Output of a DFT surrogate for known or invented materials.

According to ML-r2SCAN+rVV10, SrMgAsI (space group R-3m) has a hole mass (in the ab plane) of 1.0 m_e.
According to ML-r²SCAN, RbNaCrO4 (space group P31c) has a hole mass (in the ab plane) of 7 m_e.
At the ML-r2SCAN+rVV10 level, BTe (space group P-3m1) shows a hole mass (in the ab plane) of 0.8 m_e.
At the ML-r2SCAN+U+rVV10 level, Br5ClCs2V (space group I4mm) shows a hole mass (in the ab plane) of 2.5 m_e.
According to ML-r²SCAN, AsMnO6Y (space group P312) has a hole mass (in the ab plane) of 7 m_e.
According to ML-r2SCAN+rVV10, Ca2Sb2Sr (space group P-3m1) has a hole mass (in the ab plane) of 1.8 m_e.
At the ML-r2SCAN+rVV10 level, F3K2Rb (space group P63/mmc) shows a hole mass (in the ab plane) of 9 m_e.
According to ML-r²SCAN, F12KSc3Tl2 (space group R-3m) has a hole mass (in the ab plane) of 8 m_e.
According to ML-r2SCAN+rVV10, Cl15P7RuS17Sr28 (space group R3) has a hole mass (in the ab plane) of 24 m_e.
At the ML-r2SCAN+rVV10 level, As2CaCsMgRb (space group P31) shows a hole mass (in the ab plane) of 2.5 m_e.
According to ML-r2SCAN+rVV10, LiSrBiCl6 (space group P312) has a hole mass (in the ab plane) of 6 m_e.
At the ML-r2SCAN+rVV10 level, BrI4Pa (space group I4/m) shows a hole mass (in the ab plane) of 2.8 m_e.
According to ML-r²SCAN, K6MnO4 (space group P63mc) has a hole mass (in the ab plane) of 24 m_e.
According to ML-r2SCAN+U+rVV10, MnPb2F6 (space group P-3) has a hole mass (in the ab plane) of 11 m_e.
According to ML-r²SCAN, ILi4O5 (space group I4) has a hole mass (in the ab plane) of 7 m_e.
At the ML-r2SCAN+rVV10 level, BrCaO2 (space group R-3m) shows a hole mass (in the ab plane) of 2.3 m_e.
At the ML-r²SCAN level, LaO8PaV2 (space group I-4) shows a hole mass (in the ab plane) of 5 m_e.
At the ML-r²SCAN level, F12Fr2LiRh3 (space group R-3m) shows a hole mass (in the ab plane) of 7 m_e.
At the ML-r²SCAN level, Ca10O24Sb6Se (space group P-3) shows a hole mass (in the ab plane) of 12 m_e.
At the ML-r²SCAN level, GaO6TiV (space group P42nm) shows a hole mass (in the ab plane) of 1.6 m_e.
At the ML-r2SCAN+rVV10 level, As4Sr4Zr (space group P42/nmc) shows a hole mass (in the ab plane) of 1.1 m_e.
According to ML-r2SCAN+U, La2MoSnS6 (space group R-3) has a hole mass (in the ab plane) of 1.3 m_e.
At the ML-r2SCAN+U+rVV10 level, Cl7Mo3Se (space group P3m1) shows a hole mass (in the ab plane) of 5 m_e.
At the ML-r²SCAN level, Mg4Si3GeN8 (space group R-3m) shows a hole mass (in the ab plane) of 1.0 m_e.
According to ML-r2SCAN+rVV10, As2Cl9Cs3 (space group P-3m1) has a hole mass (in the ab plane) of 2.0 m_e.
According to ML-r²SCAN, LiPuMoO4(SeO4) (space group I-4) has a hole mass (in the ab plane) of 19 m_e.
According to ML-r2SCAN+U+rVV10, Br6MnPbTl2 (space group R-3) has a hole mass (in the ab plane) of 1.2 m_e.
According to ML-r2SCAN+rVV10, magnesium iodide (space group P3m1) has a hole mass (in the ab plane) of 1.5 m_e.
According to ML-r2SCAN+U, RaCrVO6 (space group P42nm) has a hole mass (in the ab plane) of 5 m_e.
At the ML-r²SCAN level, NaMg3RhSe5 (space group R3m) shows a hole mass (in the ab plane) of 1.0 m_e.
At the ML-r2SCAN+rVV10 level, Ge3Rb4Se9Sr (space group R3) shows a hole mass (in the ab plane) of 6 m_e.
At the ML-r²SCAN level, BiO7RbTa2 (space group P4/mmm) shows a hole mass (in the ab plane) of 1.4 m_e.